Estimated by a model fitted to DFT

We ran surrogate HSE on a defect pair of a Mo-on-Si substitution and a H interstitial defect in 4H-silicon carbide and found that its binding energy (positive if they attract) (Mo_Si(+1) + H_i(-1) → Mo_Si–H_i(0)) is 1.5 eV.

When a defect pair of a Be interstitial defect and a vanadium interstitial defect in w-aluminum nitride is calculated with surrogate HSE, the binding energy (positive if they attract) (Be_i(+2) + vanadium_i(+1) → Be_i–vanadium_i(+3)) is -0.58 eV.

When a defect pair of an O-on-P substitution and an Y-on-Ga substitution in zincblende gallium(III) phosphide in F-43m is calculated with estimated HSE, the binding energy (positive if they attract) (O_P(+1) + Y_Ga(0) → O_P–Y_Ga(+1)) is 0.97 eV.

When a defect pair of a Mo-on-Ga substitution and a Ga vacancy defect in beta-gallia is calculated with estimated HSE, the binding energy (positive if they attract) (Fermi level at the conduction band's bottom) is 0.49 eV.

We ran ML-predicted HSE on B on Si's site next to Be on Si's site in diamond cubic Si in Fd-3m and found that its binding energy (positive if they attract) (between neutral defects) is -0.11 eV.

We ran surrogate HSE on B on Ga's site next to interstitial Cu in wurtzite GaN in P63mc and found that its binding energy (positive if they attract) (B_Ga(0) + Cu_i(+1) → B_Ga–Cu_i(+1)) is 0.83 eV.

When a defect pair of a Ca-on-Hf substitution and a Si-on-Hf substitution in HZO in Pc (ordered mixed crystal) is calculated with ML-HSE, the binding energy (positive if they attract) (between neutral defects) is 1.33 eV.

When Al on In's site next to Mo on In's site in bixbyite In2O3 in Ia-3 is calculated with surrogate HSE, the binding energy (positive if they attract) (Al_In(0) + Mo_In(+2) → Al_In–Mo_In(+2)) is 0.13 eV.

We ran ML-HSE on a defect pair of a Sn-on-Y substitution and an O vacancy defect in cubic yttrium(III) oxide in Ia-3 and found that its binding energy (positive if they attract) (between neutral defects) is 2 eV.

We ran ML-estimated HSE on a defect pair of a Mo-on-Hf substitution and a C interstitial defect in baddeleyite-type hafnium dioxide and found that its binding energy (positive if they attract) (between neutral defects) is 1.09 eV.

We ran estimated HSE on a defect pair of a Si-on-Al substitution and a Cu interstitial defect in theta-aluminium oxide and found that its binding energy (positive if they attract) (Si_Al(+1) + Cu_i(+1) → Si_Al–Cu_i(+2)) is -0.36 eV.

We ran ML-estimated HSE on a defect pair of a Sr-on-Ga substitution and an As vacancy defect in CuAu-I ordered InGaAs2 in P-4m2 (ordered mixed crystal) and found that its binding energy (positive if they attract) (between neutral defects) is 1.64 eV.

We ran ML-predicted HSE on a defect pair of a Zn-on-B substitution and a Na interstitial defect in boron nitride in F-43m and found that its binding energy (positive if they attract) (Zn_B(-1) + Na_i(+1) → Zn_B–Na_i(0)) is 1.15 eV.

We ran ML-estimated HSE on As on Ga's site next to interstitial Mn in zinc-blende GaAs in F-43m and found that its binding energy (positive if they attract) (Fermi level at the valence band's top) is -0.51 eV.

We ran estimated HSE on B on In's site next to F on O's site in InGaZnO4 in P2/m (an ordered alloy) and found that its binding energy (positive if they attract) (Fermi level at mid-gap) is 0.62 eV.

When a defect pair of substitutional N and substitutional Zr in cubic diamond (carbon) is calculated with ML-predicted HSE, the binding energy (positive if they attract) (between neutral defects) is 2.02 eV.